Properties predicted by machine learning for materials that may not exist (not first-principles results):

With ML-r2SCAN with HSE06 band edges, we obtain for a W_V center in CuVS3 (space group Pnma, no. 62) (under the most favorable growth conditions for the defect) (remark: further charges may be stable) a ΔHf (EF = E_VBM + Eg/2) of 0.70 eV.

Calculations on a P_Si center in ekanite (Ca2ThSi8O20) (under the most favorable growth conditions for the defect) with ML-r2SCAN with HSE06 band edges (remark: further charges may be stable) yield a ΔHf (EF = E_VBM + Eg/2) of 0.45 eV.

Calculations on a Sn_Be center in CuMg4Zn4Be6AlTe16 (space group I-4, no. 82) with an ML model of the study of a defect (r2SCAN, against HSE06's band edges, with one trapped carrier's self-interaction removed) (remark: further charges may be stable) yield a defect formation energy for a midgap Fermi level, minimized over the allowed atomic chemical potentials of 1.55 eV.

With an ML model of the study of a defect (r2SCAN, against HSE06's band edges), we obtain for a Mn_Sc center in YSc3O6 (space group Ia-3, no. 206) (remark: further charges may be stable) a defect formation energy for a midgap Fermi level, minimized over the allowed atomic chemical potentials of 0.68 eV.

Calculations on a v_Zn center in Zn2HgSnTe2Se2 (space group C2, no. 5) (under the most favorable growth conditions for the defect) with ML-r2SCAN+rVV10 with HSE06 band edges (remark: further charges may be stable) yield a ΔHf (EF = E_VBM + Eg/2) of 0.46 eV.

With an ML model of the study of a defect (r2SCAN, against HSE06's band edges), we obtain for a Si_Ga center in YGG (yttrium gallium garnet) (remark: further charges may be stable) a defect formation energy for a midgap Fermi level, minimized over the allowed atomic chemical potentials of -1.31 eV.

With an ML model of the study of a defect (r2SCAN, against HSE06's band edges), we obtain for a H_i center in phosphorus pentasulfide (space group P4/nmm, no. 129) (remark: further charges may be stable) a defect formation energy for a midgap Fermi level, minimized over the allowed atomic chemical potentials of 1.48 eV.

With ML-r2SCAN+rVV10 with HSE06 band edges, we obtain for a H_i center in Ba3Sb4Se9 (space group P21/c, no. 14) (under the most favorable growth conditions for the defect) (remark: further charges may be stable) a ΔHf (EF = E_VBM + Eg/2) of 1.25 eV.

With an ML model of the study of a defect (r2SCAN, against HSE06's band edges), we obtain for In on Cd's site in CdZnSi2As4 (space group I-4) (remark: further charges may be stable) a defect formation energy for a midgap Fermi level, minimized over the allowed atomic chemical potentials of 0.28 eV.

With ML-r2SCAN with HSE06 band edges, we obtain for a La_Sr center in Sr6ScAl(BO3)6 (space group R-3, no. 148) (under the most favorable growth conditions for the defect) (remark: further charges may be stable) a ΔHf (EF = E_VBM + Eg/2) of -0.44 eV.

Calculations on a P_S center in Ga3Te2S (space group Cm, no. 8) (under the most favorable growth conditions for the defect) with ML-r2SCAN with HSE06 band edges (remark: further charges may be stable) yield a ΔHf (EF = E_VBM + Eg/2) of 0.47 eV.

With an ML model of the study of a defect (r2SCAN, against HSE06's band edges), we obtain for a H_i center in ScGa3N4 (space group Cm, no. 8) (remark: further charges may be stable) a defect formation energy for a midgap Fermi level, minimized over the allowed atomic chemical potentials of 0.85 eV.

Calculations on a Ge_P center in zinc diphosphide (space group P21/c, no. 14) with an ML model of the study of a defect (r2SCAN, against HSE06's band edges) (remark: further charges may be stable) yield a defect formation energy for a midgap Fermi level, minimized over the allowed atomic chemical potentials of 0.95 eV.

Calculations on a H_i center in Bi3O2S3 (space group I4/mmm, no. 139) with an ML model of the study of a defect (r2SCAN+rVV10, against HSE06's band edges) (remark: further charges may be stable) yield a defect formation energy for a midgap Fermi level, minimized over the allowed atomic chemical potentials of 0.82 eV.

With ML-r2SCAN with HSE06 band edges, we obtain for Cl on O's site in InO (space group I4/mmm) (in the growth that favours it most) (remark: further charges may be stable) a ΔHf (EF = E_VBM + Eg/2) of 0.84 eV.

With an ML model of the study of a defect (r2SCAN, against HSE06's band edges), we obtain for interstitial B in Tm3AlO6 (space group Cmc21) (remark: further charges may be stable) a defect formation energy for a midgap Fermi level, minimized over the allowed atomic chemical potentials of 2.39 eV.

With ML-r2SCAN with HSE06 band edges, we obtain for a Ca_O center in Ca24Hf3RuO32 (space group Pm-3m, no. 221) (under the most favorable growth conditions for the defect) (remark: further charges may be stable) a ΔHf (EF = E_VBM + Eg/2) of 4.01 eV.

With ML-r2SCAN with HSE06 band edges, we obtain for Zn on Na's site in NaZn2GaSe4 (space group I-42m) (in the growth that favours it most) (remark: further charges may be stable) a ΔHf (EF = E_VBM + Eg/2) of 0.09 eV.

With an ML model of the study of a defect (r2SCAN, against HSE06's band edges, with one trapped carrier's self-interaction removed), we obtain for a F_Se center in BaSmAgSe3 (space group Cmcm, no. 63) (remark: further charges may be stable) a defect formation energy for a midgap Fermi level, minimized over the allowed atomic chemical potentials of 1.73 eV.

With ML-r2SCAN with HSE06 band edges, we obtain for a v_La center in lanthanum disilicate (space group Fd-3m, no. 227) (under the most favorable growth conditions for the defect) (remark: further charges may be stable) a ΔHf (EF = E_VBM + Eg/2) of -0.36 eV.

Calculations on an As_O center in scandium oxide (space group P-3m1, no. 164) (under the most favorable growth conditions for the defect) with ML-r2SCAN with HSE06 band edges (remark: further charges may be stable) yield a ΔHf (EF = E_VBM + Eg/2) of 3.51 eV.

With an ML model of the study of a defect (r2SCAN, against HSE06's band edges), we obtain for a Cu_i center in YLa3O6 (space group P21/c, no. 14) (remark: further charges may be stable) a defect formation energy for a midgap Fermi level, minimized over the allowed atomic chemical potentials of 2.41 eV.

Calculations on a F_O center in Sr3Ta6Si4O26 (space group P-62m, no. 189) (under the most favorable growth conditions for the defect) with ML-r2SCAN with HSE06 band edges (remark: further charges may be stable) yield a ΔHf (EF = E_VBM + Eg/2) of -1.61 eV.

With ML-r2SCAN with HSE06 band edges, we obtain for a Li_Mg center in magnesium aluminate (space group Pmma, no. 51) (under the most favorable growth conditions for the defect) (remark: further charges may be stable) a ΔHf (EF = E_VBM + Eg/2) of -0.48 eV.

Calculations on O vacancy in LiSc3Ge2O8F2 (space group P-1) (in the growth that favours it most) with ML-r2SCAN with HSE06 band edges (remark: further charges may be stable) yield a ΔHf (EF = E_VBM + Eg/2) of 1.29 eV.

Calculations on O vacancy in Ba4HfO6 (space group R-3c) with an ML model of the study of a defect (r2SCAN, against HSE06's band edges) (remark: further charges may be stable) yield a defect formation energy for a midgap Fermi level, minimized over the allowed atomic chemical potentials of -0.93 eV.

Calculations on La on Ca's site in CaYAgTe3 (space group P21/m) (in the growth that favours it most) with ML-r2SCAN+rVV10 with HSE06 band edges (remark: further charges may be stable) yield a ΔHf (EF = E_VBM + Eg/2) of 0.14 eV.

With ML-r2SCAN+rVV10 with HSE06 band edges, we obtain for a Mg_S center in Mg4ZnS5 (space group I-4, no. 82) (under the most favorable growth conditions for the defect) (remark: further charges may be stable) a ΔHf (EF = E_VBM + Eg/2) of 3.38 eV.

Calculations on a v_Zn center in Ag2CdZn3Ga2S8 (space group P1, no. 1) (under the most favorable growth conditions for the defect) with ML-r2SCAN with HSE06 band edges (remark: further charges may be stable) yield a ΔHf (EF = E_VBM + Eg/2) of 1.09 eV.

Calculations on Pd on Mg's site in MgC20N2F28 (space group P-1) with an ML model of the study of a defect (r2SCAN+rVV10, against HSE06's band edges) (remark: further charges may be stable) yield a defect formation energy for a midgap Fermi level, minimized over the allowed atomic chemical potentials of 0.21 eV.

Calculations on a Mg_i center in Lu3AlO6 (space group R-3, no. 148) with an ML model of the study of a defect (r2SCAN, against HSE06's band edges) (remark: further charges may be stable) yield a defect formation energy for a midgap Fermi level, minimized over the allowed atomic chemical potentials of 0.56 eV.

Calculations on Mg on Li's site in LiBO2 (space group I-42d) (in the growth that favours it most) with ML-r2SCAN with HSE06 band edges (remark: further charges may be stable) yield a ΔHf (EF = E_VBM + Eg/2) of 1.14 eV.